According to ML-RPBE, YScC(031) [C222, orthorhombic] has an adsorption energy of H by RPBE of -1.04 eV.

At the ML-RPBE level, NaBaO₃(100) [Pm-3m, cubic] shows an adsorption energy of N by RPBE of 1.35 eV.

According to ML-RPBE, Sr₂₆LuO₂₇(100) [Fm-3m, cubic] has an adsorption energy of H by RPBE of -0.59 eV.

At the ML-DFT (r2SCAN) level, Pd₂PtBi₄(001) [C2/m, monoclinic] shows an adsorption energy of O by r2SCAN of 1.47 eV.

At the ML-RPBE level, MgGa₃(111) [Pm-3m, cubic] shows an adsorption energy of S by RPBE of -0.88 eV.

According to ML-RPBE, W₃Si₂C₄(0001) [P6₃/mmc, hexagonal] has an adsorption energy of S by RPBE of -1.41 eV.

According to an ML model of the study of adsorption in HSE06+D4 (starting from r²SCAN's structures), β-K2SO4-type Tl₂SeO₄(101) has an adsorption energy of H by HSE06+D4 of 0.68 eV.

At the ML-DFT (r2SCAN) level, Ag₃S₂(01-12) [R32, rhombohedral] shows an adsorption energy of CH3 by r2SCAN of 0.70 eV.

According to ML-RPBE, Cu₃Si₂Bi₃(11-21) [P6/mmm, hexagonal] has an adsorption energy of OH by RPBE of -0.37 eV.

According to ML-RPBE, CePdSb₂(011) [Fmmm, orthorhombic] has an adsorption energy of OH by RPBE of -1.07 eV.

At the ML-BEEF-vdW, on RPBE's structures level, Rh₆NiGa₅(110) [Cmmm, orthorhombic] shows an adsorption energy of H by BEEF-vdW of -0.31 eV.

At the ML-RPBE level, Be₉Fe₄Ru₂Pt₂Rh₄(310) [C222, orthorhombic] shows an adsorption energy of H by RPBE of -0.59 eV.

At the ML model of the study of adsorption in HSE06 (starting from r²SCAN's structures) level, Lu₂Au₂V(211) [P4/mbm, tetragonal] shows an adsorption energy of OH by HSE06 of -2.31 eV.

At the ML-RPBE level, Bi₄Te₃Se₃(11-20) [R3m, rhombohedral] shows an adsorption energy of H by RPBE of 0.59 eV.

At the ML-DFT (r2SCAN) level, CaAlSn(0001) [P3m1, trigonal] shows an adsorption energy of NH3 by r2SCAN of -0.95 eV.

According to ML-RPBE, AlSn₆Te₈(10-14) [R-3, rhombohedral] has an adsorption energy of H by RPBE of -0.04 eV.